Output of a DFT surrogate (not first-principles results)

compound	symmetry	system	method	remark	result
InAs/In0.6875Al0.3125As0.875Sb0.125 on InP(001)	-	-	ML-HSE06+SOC	this method failed a lab check	valence band offset ΔEv (positive if lower in In₀.₆₈₇₅Al₀.₃₁₂₅As₀.₈₇₅Sb₀.₁₂₅) 0.04 eV
BeTe(110) [F-43m] grown on MoTe₂(0001) [P6₃/mmc]	-	-	ML-r2SCAN+rVV10	this method failed a lab check	work of separation W_sep 0.23 J m⁻²
a-HfO₂ covered by crystalline Hf₃AlC₄, with 4.5 O/nm² at the interface	-	-	ML-r²SCAN	a learned potential made the glass; this method failed a lab check	effective work function 3.55 eV
hexagonal TiSi₅N₈	P-6	one titanium and one silicon atom with their lattice sites swapped, charge: 0	ML-r²SCAN	-	E_f (close antisite pair) 0.52 eV
tetragonal Ag₂CuVTe₄ (001)	P-42m	from the bulk band edges	ML-r2SCAN+rVV10	-	ionization potential 4.24 eV
trigonal LaAuCl	P-3m1	-	ML-r2SCAN+rVV10	-	estimated band-gap energy 0.00 eV
hexagonal WSe₂	P6₃/mmc	vacancy on the Se sublattice	ML-r2SCAN with HSE06 band edges	further charges may be stable	(0/1−) thermodynamic transition level above the valence band edge 1.14 eV
Li(110) on top of Bi₂O₃(010) (bismite structure)	-	-	ML-r2SCAN+rVV10	this method failed a lab check	work of separation W_sep 1.89 J m⁻²